Machine-learning estimates (not simulated directly):

With ML-RPBE, we obtain for Ga₄Ti₇(022̄1) surface (No. 166) an OH adsorption energy (RPBE) of -2.27 eV.
Calculations on the (100) surface of V32C31 (Pm-3m) with an ML model of the study of adsorption in HSE06+D4 (starting from r²SCAN's structures) yield a chlorine adsorption energy E_ads at the HSE06-D4 level of -1.14 eV.
Calculations on the (103) surface of Fe9ZnGe2 (I4/mmm) with ML-BEEF-vdW, on RPBE's structures yield a ΔE_ads of H* (DFT, BEEF-vdW) of -0.61 eV.
Calculations on BNd₂Pd₄Rh₂(102) surface (No. 123) with ML-RPBE yield an OH adsorption energy (RPBE) of -1.10 eV.
With ML-RPBE, we obtain for the (100) surface of CdAsSb (P1) a RPBE ΔE_ads(*O) of 0.83 eV.
Calculations on the (11-20) surface of ZrAuCd (P63/mmc) with ML-RPBE yield a RPBE ΔE_ads(*O) of -1.91 eV.
Calculations on As₂CaZr(101̄4) surface (No. 166) with an ML model of the study of adsorption in HSE06 (starting from r²SCAN's structures) yield a hybrid-DFT (HSE06) adsorption energy for *H of 0.51 eV.
With ML-RPBE, we obtain for the (021) surface of TaCoSn (Pnma) a RPBE ΔE_ads(*O) of -1.47 eV.
With an ML model of the study of adsorption in HSE06 (starting from r²SCAN's structures), we obtain for Nb₄NiO₈(0001) surface (No. 194) an adsorption energy E_ads of HCOO calculated with the HSE06 hybrid functional of -1.67 eV.
With an ML model of the study of adsorption in HSE06 (starting from r²SCAN's structures), we obtain for the (10-14) surface of Ti7P3CN2 (R3m) a hybrid-DFT (HSE06) adsorption energy for *H of -1.00 eV.
With ML-r2SCAN meta-GGA, we obtain for CCeSi₂Ti₂(001) surface (No. 123) a N adsorption energy (r2SCAN) of -1.63 eV.
Calculations on MnNi(111) surface (No. 221) with ML-r2SCAN meta-GGA yield an OH adsorption energy (r2SCAN) of -1.13 eV.